Crystal & Method & Remark & Formation energy relative to the pure elements [eV atom⁻¹] \\
\hline
amorphous Si8Se44S48 & ML-r2SCAN+rVV10 & a learned potential made the glass & -0.05 \\
a-Y–Al–Hf–O–N (33.8 at.% Y, 4.8 at.% Al, 1.6 at.% Hf, 56.7 at.% O and 3 at.% N) & ML-r2SCAN+rVV10 & a learned potential made the glass & -3.64 \\
amorphous Ge33As34Te26S7 & ML-r2SCAN+rVV10 & a learned potential made the glass & 0.06 \\
MoZrBaP metallic glass (atomic ratio Mo:Zr:Ba:P = 41:22:4:33) & ML-DFT (r2SCAN) & a learned potential made the glass & -0.56 \\